Values estimated by a neural network for known or invented materials (not simulated directly)

Task: estimate the ML-r2SCAN meta-GGA result for Ce₃Ta₄Hg₃Ru₅Rh in C2/m.
Answer: shear modulus 41.9 GPa

Task: estimate the ML-r2SCAN meta-GGA result for SrSc₂ReSb in P4/nmm.
Answer: shear modulus 36.0 GPa

Q: What does ML-r2SCAN meta-GGA give for Mg₃Ni₈As₆Pd₄ in P3m1?
A: The shear modulus is 40.4 GPa.

Task: estimate the ML-r2SCAN+rVV10 result for KPrTe₂ in I4₁/amd.
Answer: shear modulus 18.7 GPa

Task: estimate the ML-r2SCAN+rVV10 result for La₂₁Sb₃Se₁₀S₃ in I4̄2m.
Answer: shear modulus 32.8 GPa

Task: estimate the ML-r2SCAN meta-GGA result for Sr₃CCl₃ in I4₁32.
Answer: shear modulus 16.8 GPa

Q: What does ML-r2SCAN meta-GGA give for Y₂RuGe₂ in P4/mbm?
A: The shear modulus is 68 GPa.

Q: What does ML-r2SCAN meta-GGA give for Cu₂Hg₃ in Fdd2?
A: The shear modulus is 14.9 GPa.

Q: What does ML-r2SCAN meta-GGA give for La₂₈MgAg₈Pd₇Au₁₆ in Pmmm?
A: The shear modulus is 18.5 GPa.

Task: estimate the ML-r2SCAN meta-GGA result for Mg₈TiC₅N in P3m1.
Answer: shear modulus 50 GPa

Q: What does ML-r2SCAN meta-GGA give for MgZr₄In₅ in P4/mmm?
A: The shear modulus is 48.2 GPa.

Task: estimate the ML-r2SCAN meta-GGA result for LiPd₂Mg in Fm3̄m.
Answer: shear modulus 40.4 GPa

Q: What does ML-r2SCAN meta-GGA give for Nb₂Pd₈Ga in Immm?
A: The shear modulus is 68 GPa.

Task: estimate the ML-r2SCAN meta-GGA result for ZrNb2SC2 in P-3m1.
Answer: shear modulus 138 GPa

Task: estimate the ML-r2SCAN meta-GGA result for SrBiZnVO₆ in Pnma.
Answer: shear modulus 33.1 GPa

Task: estimate the ML-r2SCAN meta-GGA result for TiZn₄Pt₃ in Immm.
Answer: shear modulus 59 GPa